Surrogate-model predictions

Within surrogate HSE06, the first-neighbour pair formed by W occupying one Hf site and an extra Cu atom between lattice sites in ferroelectric orthorhombic HfO2 (remark: shallow levels aren't counted) is found to have a position of the +4/+3 level above the VBM of 1.76 eV.